# A fitted model's guesses for possibly hypothetical materials

## SnCd<sub>2</sub>Zn<sub>2</sub>GeS<sub>8</sub> (#82)
ML-HSE06 with spin-orbit coupling where it matters, over all directions results
average electron effective mass: 0.266 m₀

## sodium indium chromium chloride NaIn<sub>2</sub>CrCl<sub>6</sub> (#12)
ML-r²SCAN+rVV10 results
average electron effective mass: 4.1 m₀

## C<sub>24</sub>H<sub>35</sub>I<sub>2</sub>NO<sub>5</sub> (#1)
ML-r²SCAN+rVV10 results
average electron effective mass: 11.2 m₀

## copper iron scandium oxide CuFeSc<sub>2</sub>O<sub>6</sub> (#82)
ML-r²SCAN+U results
average electron effective mass: 2.30 m₀

## cesium potassium chromium chloride Cs<sub>2</sub>KCrCl<sub>6</sub> (#225)
ML-r²SCAN+rVV10 results
average electron effective mass: 3.0 m₀

## Rb2VIn2AsH2O10 (R-3m)
ML-r²SCAN results
average electron effective mass: 2.61 m₀

## BeZnSiO<sub>4</sub> (#156)
ML-r²SCAN results
average electron effective mass: 0.46 m₀

## C<sub>16</sub>H<sub>12</sub>N<sub>2</sub>O<sub>5</sub>Pb (#15)
ML-r²SCAN+rVV10 results
average electron effective mass: 5.0 m₀

## C<sub>16</sub>H<sub>12</sub>O<sub>2</sub> (#4)
ML-r²SCAN+rVV10 results
average electron effective mass: 4.8 m₀

## calcium lead tin telluride Ca<sub>2</sub>PbSnTe<sub>4</sub> (#119)
ML-r²SCAN+rVV10 results
average electron effective mass: 0.163 m₀

## indium aluminum oxide In<sub>7</sub>AlO<sub>12</sub> (#2)
ML-r²SCAN+rVV10 results
average electron effective mass: 0.237 m₀

## scandium tantalum oxide Sc<sub>3</sub>TaO<sub>7</sub> (#63)
ML-r²SCAN+rVV10 results
average electron effective mass: 1.86 m₀

## Mo<sub>7</sub>Bi<sub>7</sub>Nd<sub>2</sub>K<sub>7</sub>O<sub>38</sub> (#1)
ML-r²SCAN results
average electron effective mass: 3.4 m₀

## FrY5S8 (P-31m)
ML-r²SCAN+rVV10 results
average electron effective mass: 0.84 m₀

## BiInO3 (R3c)
ML-HSE06 with spin-orbit coupling where it matters, over all directions results
average electron effective mass: 0.96 m₀

## CsBiTe2 (R-3m), carriers: electrons
ML-HSE06 with spin-orbit coupling where it matters, over all directions results
average electron effective mass: 0.199 m₀

## barium strontium mercury sulfide Ba<sub>2</sub>SrHgS<sub>4</sub> (#1)
ML-r²SCAN+rVV10 results
average electron effective mass: 0.48 m₀

## TaBaSbO<sub>6</sub> (#163)
ML-r²SCAN results
average electron effective mass: 0.80 m₀

## Ir<sub>3</sub>Li<sub>4</sub>Si<sub>4</sub>O<sub>17</sub> (#12)
ML-r²SCAN results
average electron effective mass: 7.7 m₀

## NaAlF<sub>4</sub> (sodium tetrafluoroaluminate) (#123)
ML-r²SCAN results
average electron effective mass: 0.58 m₀

## K10Te4S (I4/m)
ML-r²SCAN+rVV10 results
average electron effective mass: 0.34 m₀

## barium strontium beryllium fluoride Ba<sub>2</sub>SrBe<sub>3</sub>F<sub>12</sub> (#9)
ML-r²SCAN results
average electron effective mass: 0.58 m₀

## Pr<sub>3</sub>H<sub>9</sub>C<sub>3</sub>Se<sub>2</sub>SO<sub>21</sub> (#2)
ML-r²SCAN+rVV10 results
average electron effective mass: 7.2 m₀

## francium magnesium silver hydride Fr<sub>3</sub>Mg<sub>2</sub>Ag<sub>2</sub>H<sub>9</sub> (#1)
ML-r²SCAN results
average electron effective mass: 0.62 m₀

## rubidium strontium calcium fluoride Rb<sub>3</sub>Sr<sub>2</sub>CaF<sub>9</sub> (#164)
ML-r²SCAN+U results
average electron effective mass: 0.52 m₀

## ZnBePN3 (Pna21)
ML-r²SCAN results
average electron effective mass: 0.58 m₀

## mercury molybdenum telluride HgMo<sub>2</sub>Te<sub>4</sub> (#164)
ML-r²SCAN+rVV10 results
average electron effective mass: 0.64 m₀

## Sr9Ca17CdO27 (R3m)
ML-r²SCAN results
average electron effective mass: 0.60 m₀

## Ag<sub>2</sub>HgBr<sub>4</sub> (silver tetrabromomercurate) (#121)
ML-r²SCAN+rVV10 results
average electron effective mass: 0.29 m₀

## Ba<sub>3</sub>(AsO<sub>4</sub>)<sub>2</sub> (barium arsenate) (#14)
ML-r²SCAN results
average electron effective mass: 0.47 m₀

## potassium lithium titanium sulfide K<sub>2</sub>Li<sub>2</sub>TiS<sub>4</sub> (#21)
ML-r²SCAN+rVV10 results
average electron effective mass: 1.81 m₀

## CrSbF<sub>10</sub> (#7)
ML-r²SCAN+U results
average electron effective mass: 27.4 m₀